Surrogate-model predictions

ML-predicted HSE06 gives C in place of one O atom paired with a Co interstitial in HfO2 [Pca21] an energy lowering upon pairing, C_O(-2) + Co_i(0) → C_O–Co_i(-2) of 0.69 eV.
ML-HSE06 predicts that the Fe interstitial adjacent to Cl occupying one C site in 3C-SiC [F-43m] (remark: shallow levels aren't counted) has a +2/+1 level relative to the VBM of 1.56 eV.